Estimates for ideal, clean interfaces

Calculations on zinc-blende BN(110) deposited on Dy<sub>2</sub>O<sub>3</sub>(110) with ML-r2SCAN+rVV10 yield a work of separation of 1.85 J/m².